Approximate values from a learned model for materials that may not exist:

When W₂O₅ (I4̄, tetragonal) is calculated with ML-r2SCAN+U, the Poisson's ratio σ is 0.312.
We ran ML-r2SCAN+rVV10 on TiSO₄ (Pba2, orthorhombic) and found that its crystal binding energy relative to isolated atoms is 5.44 eV atom⁻¹.
When Al₃Y₆Eu₃Ge₇ (P4̄m2, tetragonal) is calculated with ML-r²SCAN, the log-log slope of magnetic moment versus volume is 0.09.
When Al₃Pt₄La₂Si (P4̄m2, tetragonal) is calculated with ML-r²SCAN, the hyperbolic spectral bandwidth Δ(ħω) is 0.000 eV.
When a tin dopant on a bismuth site in BiAgOCl₂ (Cmcm, orthorhombic) (in the growth limit that most favours this defect) is calculated with ML-r2SCAN with HSE06 band edges (remark: further charges may be stable), the formation energy in the 0 charge state with the Fermi level at the valence band maximum is 1.16 eV.
When Ag₃CuPt₂Al₃ (C2/c, monoclinic) is calculated with ML-r²SCAN, the reflectivity (550 nm) is 60.1 %.
We ran ML-r2SCAN+U and HSE06 on MnCuBiGeO₆ (Pnma, orthorhombic) and found that its centre of the most intense infrared absorption band is 611 cm^-1.
We ran ML-HSE06 on Fe₂BaSe₂S₂O₁₂ (P1̄, triclinic) and found that its calculated density is 4.00 g cm⁻³.
We ran ML-r2SCAN+rVV10 shifted to the HSE06 gap on UTlO₃Br (P2₁/m, monoclinic) and found that its absorption threshold for vertical transitions at α = 10 μm⁻¹ is 3.63 eV.
We ran ML-r²SCAN on PrReOsSi2 (I-4m2) and found that its ε″ (interband, 2 eV) is 12.5.
We ran ML-r²SCAN on Au₄MoGe (Pmma, orthorhombic) and found that its estimated energy gap including spin-orbit interaction is 0.00 eV.
When Sn₂Ga₂HfY (Cmme, orthorhombic) is calculated with ML-r²SCAN, the S-wave velocity V_S is 2.48 km/s.